Learned estimates of DFT results (not calculations):

With ML-r²SCAN+rVV10, we obtain for cobalt aluminide (110) on a calcium titanate (001) substrate (remark: this method failed a lab check) an interface separation energy of 1.30 J/m2.
With ML-r²SCAN+rVV10, we obtain for CuZn(110) on a pentatitanium trisilicide (10−10) substrate (remark: this method failed a lab check) an interface separation energy of 3.14 J/m2.
Calculations on tin(100) on a magnesium carbonate (10−14) substrate with ML-r²SCAN+rVV10 (remark: this method failed a lab check) yield an interface separation energy of 0.33 J/m2.
With ML-r²SCAN+rVV10, we obtain for osmium(0001) on a ditantalum silicide (101) substrate (remark: this method failed a lab check) an interface separation energy of 5.27 J/m2.
Calculations on aluminum(111) on a magnesium titanate (10−14) substrate with ML-r²SCAN+rVV10 (remark: this method failed a lab check) yield an interface separation energy of 1.00 J/m2.
Calculations on silver(111) on a lithium gallate (100) substrate with ML-r²SCAN+rVV10 (remark: this method failed a lab check) yield an interface separation energy of 1.28 J/m2.
Calculations on cobalt(0001) on a tetragonal zirconia-structured hafnium oxide (001) substrate with ML-r²SCAN+rVV10 (remark: this method failed a lab check) yield an interface separation energy of 1.32 J/m2.
With ML-r²SCAN+rVV10, we obtain for Nb(110) on SrO-ended SrTiO3(001) (cubic perovskite structure) (remark: this method failed a lab check) an interface separation energy of 1.24 J/m2.